Surrogate-model predictions

bixbyite Y2O3, As_O-H_i complex
functional: estimated HSE06
complex binding energy for total charge +4: -0.31 eV

anatase TiO2, Ni on Ti's site next to interstitial N
functional: ML-estimated HSE06
reaction energy gain for Ni_Ti(-2) + N_i(+2) → Ni_Ti–N_i(0): 1.06 eV

c-In2O3, Ge on the In sublattice and the Ca_In substitutional defect on neighbouring sites
functional: ML-predicted HSE06
binding energy (positive if they attract) (Ca_In(0) + Ge_In(+1) → Ca_In–Ge_In(+1)): 0.4 eV

wurtzite AlN, La on the Al sublattice immediately neighbouring substitutional Cl on the N site
functional: ML-predicted HSE06
binding energy with the Fermi level at the conduction band's bottom: 0.6 eV

baddeleyite-type HfO2, Mg occupying one Hf site with the Te-on-O substitution as its nearest neighbour
functional: ML-estimated HSE06
complex binding energy for total charge -2: 1.14 eV

α-quartz SiO2, Ga_Si-Y_Si complex
functional: estimated HSE06
defect-pair binding energy for Ga_Si(0) + Y_Si(+1) → Ga_Si–Y_Si(+1): 1.43 eV

Si2N2O in Cmc21, La on Si's site next to Re on Si's site
functional: ML-predicted HSE06
pair binding energy for a Fermi level at the valence band's top: -0.2 eV

silicon, one P atom in place of a host Si atom immediately neighbouring Ga occupying one Si site
functional: ML-HSE06
binding energy of the neutral pair: 1.93 eV

2H-MoS2 in P63/mmc, V_Mo defect and one Fe atom in place of a host Mo atom side by side
functional: ML-estimated HSE06
energy lowering upon pairing, Fe_Mo(0) + v_Mo(-1) → Fe_Mo–v_Mo(-1): 0.09 eV

zincite (ZnO), Lu occupying one Zn site directly beside a single S atom replacing O
functional: ML-HSE06
binding energy (positive if they attract) (Fermi level at mid-gap): -0.22 eV

rutile SnO2 in P42/mnm, Ca on Sn's site next to Mo on Sn's site
functional: estimated HSE06
E_B (neutral): 4.86 eV

beta-Si3N4, Ti on Si's site next to Zr on Si's site
functional: ML-estimated HSE06
fixed-charge binding energy (q = -3): -0.39 eV

Ge-I, Si_Ge substitution beside platinum on the germanium site
functional: estimated HSE06
binding energy (attraction positive) for Pt_Ge(-1) + Si_Ge(0) → Pt_Ge–Si_Ge(-1): 0 eV

CuAu-I ordered InGaAs2 in P-4m2, nearest-neighbour configuration of the Ga interstitial and Ti on the Ga sublattice, an ordered alloy
functional: surrogate HSE06
charge-conserving binding energy for Ti_Ga(+1) + Ga_i(+1) + 2 e⁻ → Ti_Ga–Ga_i(0): 0.22 eV

3C-SiC, complex of Se in place of one Si atom and an extra, interstitial Li atom
functional: estimated HSE06
fixed-charge binding energy for Se_Si(+1) + Li_i(+1) + 2 e⁻ → Se_Si–Li_i(0): 0.36 eV

zinc-blende GaSb, Ta at a Ga site next to an O interstitial
functional: estimated HSE06
binding energy (positive if they attract) (Fermi level at the conduction band's bottom): 0.24 eV